Estimated by a model fitted to DFT

When titanium nitride (100) on Ba$_{2}$BiSbO$_{6}$ (01$\bar{1}$2) is calculated with ML-predicted r2SCAN+rVV10 (remark: this method failed a lab check: work of separation), the work of separation is 0.9 J/m2.

When I41/a CaWO4(112) on R-3m CaCN2(11-20) is calculated with ML-predicted r2SCAN+rVV10, the work of separation is 0.77 J/m2.

We ran ML-predicted r2SCAN+rVV10 on hafnium digermanide (001) on Cu$_{3}$Au (100) and found that its work of separation is 2.84 J/m2.

When niobium disilicide (0001) on BeO$_{2}$H$_{2}$ (101) is calculated with ML-predicted r2SCAN+rVV10 (remark: this method failed a lab check: work of separation), the work of separation is 0.84 J/m2.

When silver aluminum selenide (101) on aluminum antimonide (100) is calculated with ML-predicted r2SCAN+rVV10, the work of separation is 0.97 J/m2.

We ran ML-predicted r2SCAN+rVV10 on CuAu (101) on ScNiSb (110) (remark: this method failed a lab check: work of separation) and found that its work of separation is 2.49 J/m2.

When samarium (0001) on platinum diselenide (0001) is calculated with ML-predicted r2SCAN+rVV10, the work of separation is 2.45 J/m2.

When I4/mcm Pt3Ge(211) on Pm-3m TiIr3(110) is calculated with ML-predicted r2SCAN+rVV10, the work of separation is 4.75 J/m2.

We ran ML-predicted r2SCAN+rVV10 on iron (111) on cubic hafnium oxide (111) (remark: this method failed a lab check: work of separation) and found that its work of separation is 1.36 J/m2.

When I4/mmm WSi2(001) on P4/nmm LaCuOS(001) is calculated with ML-predicted r2SCAN+rVV10 (remark: this method failed a lab check: work of separation), the work of separation is 2.08 J/m2.

When tungsten monoboride (112) on holmium monotelluride (100) is calculated with ML-predicted r2SCAN+rVV10, the work of separation is 2.16 J/m2.

We ran ML-predicted r2SCAN+rVV10 on Pnnm NiSb2(010) on Pm-3m RuAl(100) and found that its work of separation is 3.79 J/m2.

When sodium (110) on strontium hafnate (010) is calculated with ML-predicted r2SCAN+rVV10 (remark: this method failed a lab check: work of separation), the work of separation is 0.75 J/m2.

When VRh$_{3}$ (100) on potassium lanthanum sulfide (10$\bar{1}$4) is calculated with ML-predicted r2SCAN+rVV10 (remark: this method failed a lab check: work of separation), the work of separation is 1.61 J/m2.

When P63/mmc Lu(10-10) on Pnma TcP3(100) is calculated with ML-predicted r2SCAN+rVV10 (remark: this method failed a lab check: work of separation), the work of separation is 3.43 J/m2.

We ran ML-predicted r2SCAN+rVV10 on ThGe (100) on gallium(II) sulfide (0001) (remark: this method failed a lab check: work of separation) and found that its work of separation is 0.46 J/m2.